Estimated by a model fitted to DFT

Crystal & Space group & Case & Method & Remark & Result \\
\hline
4H-carborundum & - & Ti incorporated on the Si sublattice complexed with Sn incorporated on the C sublattice & ML-estimated HSE06 & shallow levels aren't counted & E(0/1−) - E$_{VBM}$ 2.99 eV \\
monoclinic gallia & C2/m & Al hopping between interstitial positions, β-phase, charge state +1 & ML-r²SCAN & - & migration barrier 1.19 eV \\
ZrO2 & P21/c & Te migration by the vacancy mechanism, monoclinic, on O's site, paired with a vacancy of O, charge +2 & ML-r²SCAN & - & migration barrier 2.61 eV \\
wurtzite AlN & P63mc & vacancy of N next to interstitial Ni & ML-predicted HSE06 & - & binding energy ((v$_\text{N}$-Ni$_\text{i}$)$^{1+}$ from v$_\text{N}^{1+}$ + Ni$_\text{i}^{0}$, positive = bound) 1.19 eV \\